Machine-learning estimates, not calculations

monoclinic ZrO$_{2}$, vacancy-mediated Fe diffusion on the Zr sublattice, q=-3 | ML-estimated DFT-r2SCAN | migration barrier 2.8 eV